Estimates, from a fitted model

# ML-estimated formation enthalpy [eV/atom]; ML-estimated temperature of fusion [kelvin]
SrTbBr3Cl2 -2.46 900
sodium hexafluorohafnate -3.67 1000
PtAs -0.43 1200
CrBi₃O₆ -1.49 1400
GaCu₂ -0.10 900
Rb₂CuCl₂.₂₅Br₁.₇₅ -1.57 670
Cd3N2 0.25 1200
osmium tetrabromide -0.31 500